Predictions of a model fitted to DFT for known or invented materials

ML-DFT (r2SCAN) gives rhombohedral SrCu₂In in R-3m a vibrational free energy (298 K) of -52 meV/atom. ML-r2SCAN+U predicts that hexagonal K₆FeCu₂TeO₁₀ in P6₃mc has a vibrational free energy (298 K) of 13 meV/atom. ML-DFT (r2SCAN) gives WTe3 in Pmmn a vibrational free energy (298 K) of -48 meV/atom. ML-DFT (r2SCAN) gives TaNiP in Pnma a vibrational free energy (298 K) of 2 meV/atom. ML-DFT (r2SCAN) gives orthorhombic AgFe₄Si in Cmmm a vibrational free energy (298 K) of -5 meV/atom. ML-DFT (r2SCAN) gives Sr2NdRuO6 in C2/m a vibrational free energy (298 K) of 19 meV/atom. ML-DFT (r2SCAN) gives tetragonal GaRuSbO₆ in P4₂nm a vibrational free energy (298 K) of 56 meV/atom. ML-DFT (r2SCAN) predicts that orthorhombic Al₁₀Fe₃Co₈Ir in Pmma has a vibrational free energy (298 K) of 19 meV/atom. ML-DFT (r2SCAN) gives Li2SeO4 in Fddd a vibrational free energy (298 K) of 50 meV/atom. ML-DFT (r2SCAN) gives monoclinic HoTmTiTcO₇ in P2/c a vibrational free energy (298 K) of 39 meV/atom. ML-DFT (r2SCAN) gives orthorhombic AgMnO₄ in Pbcn a vibrational free energy (298 K) of 30 meV/atom. ML-r2SCAN+rVV10 gives monoclinic Hg₄Sb₄Se₉S₃ in P2/m a vibrational free energy (298 K) of -55 meV/atom. ML-DFT (r2SCAN) predicts that monoclinic Mg₂Zr₂IrSeS₅ in P2/c has a vibrational free energy (298 K) of -4 meV/atom. ML-DFT (r2SCAN) predicts that scheelite-type SrZnF₄ has a vibrational free energy (298 K) of -1 meV/atom. ML-DFT (r2SCAN) gives cubic Ti₄Zn₂O in Fd-3m a vibrational free energy (298 K) of 8 meV/atom. ML-r2SCAN+rVV10 predicts that monoclinic Sr₂P₂Te₆ in P2₁/c has a vibrational free energy (298 K) of -51 meV/atom.